Surrogate-model predictions

gallium(III) nitride, arsenic substituting for nitrogen paired with rhenium substituting for gallium / estimated DFT-HSE06 / E_b for As_N^{×} + Re_Ga^{••} -> (As_N–Re_Ga)^{••} (positive if bound) 0.53 eV
monoclinic hafnium dioxide, copper in an interstitial position paired with an oxygen self-interstitial / estimated DFT-HSE06 / E_b for Cu_i^{••} + O_i^{×} -> (Cu_i–O_i)^{••} (positive if bound) 0.26 eV
alpha-Al2O3 (R-3c), Cl on O's site next to Li on Al's site / ML-predicted DFT-HSE06 / E_b for Cl_O^{•} + Li_Al′′ -> (Cl_O–Li_Al)′ (positive if bound) 1.76 eV
HZO (Pc), germanium substituting for hafnium paired with lutetium substituting for zirconium, alloy in an ordered configuration / ML-estimated DFT-HSE06 (remark: shallow levels aren't counted) / ε(-3/-1) − E_v 4.39 eV
carbon (Fd-3m), substitutional silicon dopant paired with a substitutional tin dopant / surrogate DFT-HSE06 / E_b for neutral defects (positive if bound) -3.18 eV
3C-silicon carbide (F-43m), migration of the titanium interstitial, q = 0 / surrogate DFT-r2SCAN / migration barrier 2.32 eV
Ga2O3 (C2/m), H migration by the interstitial mechanism, β-phase, charge -1 / surrogate DFT-r2SCAN / migration barrier 0.99 eV